Rough figures, taken from calculations and perturbed at random.

As for the AuAl<sub>2</sub>–Ge(111) interface (remark: this method failed its lab check), the electron injection barrier with approximate r2SCAN with HSE06 band edges comes out at about 0.5 eV.
Q: What is the approximate HSE06 complex binding energy (positive if bound) for Al<sub>Ga</sub><sup>0</sup> + Sn<sub>Ga</sub><sup>+</sup> ⇌ (Al<sub>Ga</sub>-Sn<sub>Ga</sub>)<sup>+</sup> for Al replacing Ga next to Sn replacing Ga (AlGa–SnGa) in gallium nitride? A: 0.20 eV.
For the 2D heterostructure BiOI/HfS<sub>2</sub>, we find the approximate r2SCAN+rVV10 with HSE06 band edges band offset CBM(BiOI) − CBM(HfS<sub>2</sub>) to be -0.11 eV.
The approximate r2SCAN+rVV10 with HSE06 band edges value of the band offset VBM(MgPdF<sub>6</sub>) − VBM(MgF<sub>2</sub>) for the rhombohedral MgPdF<sub>6</sub>(21-3-2)/tetragonal MgF<sub>2</sub>(110) interface is 0.2 eV.
Property: complex binding energy (positive if bound) for W<sub>In</sub><sup>3+</sup> + Va<sub>Ga</sub><sup>2-</sup> ⇌ (W<sub>In</sub>-Va<sub>Ga</sub>)<sup>+</sup>; system: W replacing In next to a vacant Ga site (WIn–VGa) in IGZO (#10, alloy in an ordered configuration) (remark: W_In–v_Ga can rearrange into a lower defect; W_In(+3) may not be converged; v_Ga(-2) can rearrange into a lower defect; v_Ga can rearrange into a lower defect); approximate PBE0 value: 2.1 eV.
For a system consisting of an oxygen divacancy (VO–VO) in theta-aluminum oxide, the approximate HSE06 metastable transition level ε(+/0) measured from the VBM is 3.6 eV.
In approximate r2SCAN, the complex binding energy (positive if bound) for B<sub>Be</sub><sup>3-</sup> + Li<sub>Be</sub><sup>-</sup> ⇌ (B<sub>Be</sub>-Li<sub>Be</sub>)<sup>4-</sup> associated with B replacing Be next to Li replacing Be (BBe–LiBe) in wurtzite beryllium oxide (#186) (remark: some electrons of B_Be–Li_Be(-4) may be the host's own; B_Be–Li_Be(-4) may not be converged) is about -1.4 eV.
For F as an interstitial at the interface of GaP on Si(001) (1.69×10¹⁴ per cm²), the segregation energy from bulk Si at the approximate r2SCAN level of theory is -0.53 eV.
[approximate HSE06] The transition level ε(0/-) measured from the VBM for La replacing Ca next to Y replacing Ca (LaCa–YCa) in fluorite calcium fluoride (remark: the host may rearrange around La_Ca–Y_Ca(0); the host may rearrange around La_Ca–Y_Ca(-1)) is about 8.41 eV.
The approximate HSE06 functional places the complex binding energy (positive if bound) for Si<sub>La</sub><sup>+</sup> + Va<sub>La</sub><sup>3-</sup> ⇌ (Si<sub>La</sub>-Va<sub>La</sub>)<sup>2-</sup> for Si replacing La next to a vacant La site (SiLa–VLa) in hexagonal lanthana (remark: Si_La–v_La can rearrange into a lower defect) at about 1.2 eV.
Here the hole injection barrier for I4/mmm Y2BiO2(103) on R-3m LaCuO2(01-12) (remark: this method failed a lab check: a barrier's change between two metals on one substrate) is given by approximate r2SCAN+rVV10 with HSE06 band edges as 1.92 eV.
The approximate HSE06 functional places the metastable transition level ε(2+/+) measured down from the CBM for a vacant As site next to the H interstitial (Va<sub>As</sub>–H<sub>i</sub>) in gallium arsenide (remark: v_As–H_i can rearrange into a lower defect) at about 0.57 eV.
Using approximate HSE06, we find that the metastable transition level ε(+/0) measured from the VBM for an oxygen divacancy (VO–VO) in IGZO (#10, alloy in an ordered configuration) is 2.57 eV.
For As replacing Si next to B replacing Si (AsSi–BSi) in 4H-silicon carbide, we find the approximate HSE06 complex binding energy (positive if bound) for neutral pair from neutral constituents to be 2.88 eV.
